Task: estimate the ML-r2SCAN and r2SCAN+rVV10 result for CS3Y (space group #62).
Answer: ε_ion 5.6

Q: What does ML-r²SCAN give for SrLaIrH6Te (space group P2/m)?
A: The ε_ion is 8.6.